Properties predicted by machine learning for known or invented materials:

When I-42d CdSiAs2(110) on P63/mmc WSe2(0001) is calculated with ML-r²SCAN+rVV10 with HSE06 band edges, the conduction offset (film less substrate) is -0.2 eV. When trigonal Cu3Mg3AgAl2 [P3m1] is calculated with ML-r²SCAN, the absorption of a small sphere in water (400 to 700 nm) is 11 μm²/μm³. When orthorhombic Zr3Ni2Zn9 [Immm] is calculated with ML-r²SCAN, the least unscreened plasma energy over polarisations is 2.7 eV. When SO3 [C2/m] is calculated with ML-HSE, the estimated least direct gap is 7.6 eV. When Sc5Cu4P [P4/mmm] is calculated with ML-r²SCAN, the width of hyperbolic range is 0.00 eV. We ran ML-r²SCAN+U on LiCo2As3O10 [I41/amd] and found that its elastic constant (C44) is 44 GPa. When AlCd4Co3I4O24 [P1] is calculated with ML-r²SCAN, the distance to the next valence band of its spin is 0.03 eV. When monoclinic Si5O9(C2O4) [C2] is calculated with ML-r²SCAN+rVV10 shifted to the HSE06 gap, the onset of direct absorption at 1 per μm is 7.0 eV. We ran ML-r²SCAN+rVV10 on tetragonal AgBe2GaTe4 [I-42m] and found that its transverse sound speed is 2.2 km/s. When tetragonal LaScPd [P4/nmm] is calculated with ML-r²SCAN, the lowest plasma frequency is 3.7 eV. We ran ML-r²SCAN on Sr2Ag4Ge3Ga [P-4m2] and found that its mean interband ε2 from 800 to 2500 nm is 32. We ran ML-r²SCAN+U+rVV10 shifted to the HSE06 gap on monoclinic Rb3TiCl6 [C2/c] and found that its estimated onset above band gap is 1.07 eV.